Values estimated by a neural network for possibly hypothetical materials:

Ga0.625In0.375P/AlP0.6875As0.3125 (substrate: GaAs(001))
functional: ML-HSE06 with spin–orbit coupling
remark: this method failed a lab check
conduction band discontinuity ΔEc (positive if higher in AlAs0.3125P0.6875): -0.41 eV

LaGe contact on GaN(0001)
functional: ML-r2SCAN
interfacial energy γ: 1.07 J m-2

chalcopyrite magnesium germanium diarsenide, antimony-for-germanium substitution
functional: ML-HSE06
remark: further charges may be stable
(1+/0) level relative to the valence band maximum: 1.38 eV

ZnSb(001)/hexagonal GaN(0001)A
functional: ML-r2SCAN+rVV10 with HSE06 band edges
valence band discontinuity ΔEv (positive if higher in ZnSb): 2.26 eV

ordered W0.9375Mo0.0625B in No. 5
functional: ML-r2SCAN
free-carrier plasma frequency: 4.49 eV

CaY6ThON7 in No. 160
functional: ML-r2SCAN+rVV10
K0: 164 GPa

amorphous Cr81Sr12Al7 oxynitride with 23% N
functional: ML-r2SCAN+rVV10
remark: a learned potential made the glass
Young's modulus: 93 GPa

a-TaSiYTiOxNy (Ta:Si:Y:Ti = 50:38:6:6, O:N = 78:22)
functional: an ML model of a learned potential
dens.: 5.36 g/cc